CaSc₂HfO₆ in R3, rhombohedral / ML-DFT-r2SCAN / (e_31,f²/ε)_max 1.2 GPa